Estimates for ideal, clean interfaces

We ran ML-estimated r2SCAN+rVV10 on Im-3m Cs(111) covered by Pm-3m TbHg(111) and found that its work of separation is 0.7 J/m². We ran ML-estimated r2SCAN+rVV10 on P-3m1 Tm2O2S(0001) covered by Pnma BaBr2(001) and found that its work of separation is 0.4 J/m². When I4/mmm ZrAl3(101) on P63/mmc Ti2GaC(0001) is calculated with ML-estimated r2SCAN+rVV10, the work of separation is 3.6 J/m². We ran ML-estimated r2SCAN+rVV10 on R-3m MgB9N(0001) covered by Fm-3m Al(100) (remark: this method failed a lab check: work of separation) and found that its work of separation is 2.2 J/m². We ran ML-estimated r2SCAN+rVV10 on R-3m RbSmO2(0001) covered by I4/mcm KInTe2(211) and found that its work of separation is 0.4 J/m². We ran ML-estimated r2SCAN+rVV10 on P21212 Pd7Se4(110) covered by Fm-3m Cu(110) and found that its work of separation is 2.7 J/m². When P4/mbm KAlF4(001) covered by I4/mmm In(001) is calculated with ML-estimated r2SCAN+rVV10 (remark: this method failed a lab check: work of separation), the work of separation is 0.2 J/m². We ran ML-estimated r2SCAN+rVV10 on P63/mmc Zr2InN(0001) covered by Fm-3m Pt(110) and found that its work of separation is 6.1 J/m². When Fd-3m YNi2(110) covered by Im-3m Fe(110) is calculated with ML-estimated r2SCAN+rVV10, the work of separation is 4 J/m². We ran ML-estimated r2SCAN+rVV10 on R-3m RbErS2(0001) covered by P63/mmc ScTe(10-10) (remark: this method failed a lab check: work of separation) and found that its work of separation is 0.3 J/m². When P63/mmc LiO(11-20) covered by Fm-3m ZrB12(110) is calculated with ML-estimated r2SCAN+rVV10 (remark: this method failed a lab check: work of separation), the work of separation is 4.3 J/m². We ran ML-estimated r2SCAN+rVV10 on R-3m KNdTe2(0001) covered by F-43m CdTe(111)B and found that its work of separation is 0.5 J/m². When P21212 Pd7Se4(010) covered by P4/mmm CoPt(101) is calculated with ML-estimated r2SCAN+rVV10, the work of separation is 2.5 J/m². When Pmc21 AlInN2(010) [wurtzite (10-10)] covered by P3221 SiO2(10-10) is calculated with ML-estimated r2SCAN+rVV10, the work of separation is 3.2 J/m². When I4/mcm Ta2B(001) covered by P-6m2 WN(10-10) is calculated with ML-estimated r2SCAN+rVV10, the work of separation is 4.2 J/m². When R-3c IrF3(01-12) covered by Pnma YScO3(110) is calculated with ML-estimated r2SCAN+rVV10, the work of separation is 2.2 J/m².